Rough figures, taken from calculations and perturbed at random

The N_O–Nb_Zr center in monoclinic ZrO₂ [P2₁/c] was studied in approximate HSE06, where its association energy for Fermi level in the middle of the gap (> 0 is attractive) equals 0.51 eV.
Within approximate HSE06, the Cu_Zn–v_O center in wurtzite ZnO is found to have an association energy for (Cu_Zn–v_O)′ from Cu_Zn× + v_O× + e⁻ (> 0 is attractive) of 1.04 eV.
Within approximate HSE06, the Be_Al–Be_Al center in wurtzite AlN [P6₃mc] is found to have an association energy for neutral defects (> 0 is attractive) of -0.65 eV.
Within approximate HSE06, Ti on Hf's site next to Zr on Hf's site in HfO2 [Pca21] (remark: the host may rearrange around Ti_Hf(+2)) is found to have an association energy for Fermi level at the host's own trapped hole's level (> 0 is attractive) of 0.35 eV.
Within approximate HSE06, the N_P–Hᵢ center in ZB InP is found to have an association energy for Fermi level at the conduction band minimum (> 0 is attractive) of 1.21 eV.
Within approximate HSE06, N on O's site next to interstitial H in θ-Al2O3 [C2/m] is found to have an association energy for (N_O–Hᵢ)′′ from N_O′ + Hᵢ′ (> 0 is attractive) of -0.27 eV.
Within approximate HSE06, the Be_Ga–In_Ga center in beta-Ga₂O₃ [C2/m] is found to have an association energy for (Be_Ga–In_Ga)× from Be_Ga× + In_Ga× (> 0 is attractive) of 0.09 eV.
Within approximate HSE06, the C_S–O_S center in molybdenite (MoS₂) [P6₃/mmc] (remark: C_S–O_S(0) has its parts in two layers) is found to have an association energy for neutral defects (> 0 is attractive) of 0.23 eV.
Within approximate HSE06, the Mn_Ga–Beᵢ center in wurtzite GaN is found to have an association energy for (Mn_Ga–Beᵢ)• from Mn_Ga′ + Beᵢ•• (> 0 is attractive) of 1.65 eV.
Within approximate HSE06, the As_Si–C_Si center in zinc-blende SiGe (chemically ordered alloy) (remark: As_Si–C_Si(+1) can rearrange into a lower defect; C_Si(0) can rearrange into a lower defect) is found to have an association energy for Fermi level at the conduction band minimum (> 0 is attractive) of -0.05 eV.
Within approximate HSE06, Ga on Sn's site next to a vacancy of O in α-SnO [P4/nmm] is found to have an association energy for (Ga_Sn–v_O)′ from Ga_Sn′ + v_O× (> 0 is attractive) of -0.35 eV.
Within approximate HSE06, the La_Hf–Sc_Hf center in HfZrO₄ [Pc] (chemically ordered alloy) (remark: the host may rearrange around La_Hf–Sc_Hf(+2); the host may rearrange around La_Hf(+1); the host may rearrange around Sc_Hf(+1)) is found to have an association energy for (La_Hf–Sc_Hf)•• from La_Hf• + Sc_Hf• (> 0 is attractive) of 0.73 eV.
The Cu_Ga–Si_Ga center in zinc-blende GaAs was studied in approximate HSE06, where its association energy for (Cu_Ga–Si_Ga)′ from Cu_Ga′′ + Si_Ga• (> 0 is attractive) equals 1.3 eV.
The Al_Si–C_Si center in alpha-quartz SiO₂ [P3₂21] was studied in approximate HSE06, where its association energy for (Al_Si–C_Si)× from Al_Si× + C_Si× (> 0 is attractive) equals 1.56 eV.
Within approximate HSE06, C on Si's site next to P on Si's site in 3C-SiC [F-43m] is found to have an association energy for (C_Si–P_Si)• from C_Si× + P_Si• (> 0 is attractive) of -0.09 eV.